These calculated values have been blurred a little, so none is exact

approximate HSE06 run on polar orthorhombic HfO2, substitutional Al on the Hf site in the first coordination shell of substitutional Ta on the Hf site finished: location of ε(-1/-2) above the valence band edge = 5.41 eV